These calculated values have been blurred a little, so none is exact

crystal; space group; case; theory; remark; result
polar orthorhombic hafnia; Pca2_1; pair made of a N atom occupying an O lattice site and an Al atom occupying a Hf lattice site; approximate HSE06; -; transition level above valence band (-1/-2) 2.75 eV
4H-silicon carbide; -; pair made of O at an interstitial site and a C-on-Si antisite defect; approximate HSE06; "C_Si–O_i(+1) can rearrange into a lower defect; C_Si–O_i can rearrange into a lower defect"; binding energy (positive if they attract) (C_Si(0) + O_i(+1) → C_Si–O_i(+1)) 1.84 eV